Surrogate-model predictions

baddeleyite-type hafnium dioxide, defect pair of a Ni interstitial defect and As incorporated on the Hf sublattice
functional: ML-HSE
binding energy of the complex (Fermi level at the host's own trapped hole's level, energy cost of separating the pair): -0.81 eV

monoclinic zirconium oxide (space group P2<sub>1</sub>/c), defect pair of a Co interstitial defect and As incorporated on the Zr sublattice
functional: ML-estimated HSE
binding energy of the complex (As<sub>Zr</sub><sup>+</sup> + Co<sub>i</sub><sup>+</sup> ⇌ (As<sub>Zr</sub>-Co<sub>i</sub>)<sup>2+</sup>, energy cost of separating the pair): 0.45 eV